At the ML-r2SCAN level, Au3Zn on amorphous ZrO2 (remark: a learned potential made the glass; this method failed a lab check) shows a gate electrode EWF of 4.37 eV. At the ML-r2SCAN level, Al3Zr on amorphous Al2O3 with 2 O/nm² between them (remark: a learned potential made the glass; this method failed a lab check) shows a gate electrode EWF of 3.75 eV. According to ML-r2SCAN, crystalline Hf on amorphous HfSiO4 with 4.5 O/nm² between them (remark: a learned potential made the glass; this method failed a lab check) has a gate electrode EWF of 3.86 eV. At the ML-r2SCAN level, the a-HfSiO<sub>4</sub>–Ni<sub>3</sub>Al interface (remark: a learned potential made the glass; this method failed a lab check) shows a gate electrode EWF of 4.41 eV. At the ML-r2SCAN level, the a-HfO<sub>2</sub>–Cr<sub>3</sub>Tl interface (remark: a learned potential made the glass; this method failed a lab check) shows a gate electrode EWF of 3.98 eV. At the ML-r2SCAN level, the a-Al<sub>2</sub>O<sub>3</sub>–Sc<sub>3</sub>V interface (remark: a learned potential made the glass; this method failed a lab check) shows a gate electrode EWF of 3.41 eV. According to ML-r2SCAN, the a-HfSiO<sub>4</sub>–largely disordered CdPt interface (remark: a learned potential made the glass; this method failed a lab check) has a gate electrode EWF of 4.67 eV. According to ML-r2SCAN, crystalline Hf3Nb on amorphous Al2O3 (remark: a learned potential made the glass; this method failed a lab check) has a gate electrode EWF of 3.65 eV. According to ML-r2SCAN, the a-Al<sub>2</sub>O<sub>3</sub>–TiN interface (remark: a learned potential made the glass; this method failed a lab check) has a gate electrode EWF of 3.43 eV. At the ML-r2SCAN level, the a-SiO<sub>2</sub>–Cd<sub>3</sub>Al interface (remark: a learned potential made the glass; this method failed a lab check) shows a gate electrode EWF of 3.85 eV. At the ML-r2SCAN level, the a-HfO<sub>2</sub>–crystalline W<sub>3</sub>MoN<sub>4</sub> interface (remark: a learned potential made the glass; this method failed a lab check) shows a gate electrode EWF of 4.78 eV. According to ML-r2SCAN, the a-HfO<sub>2</sub>–AlAu interface (remark: a learned potential made the glass; this method failed a lab check) has a gate electrode EWF of 3.66 eV.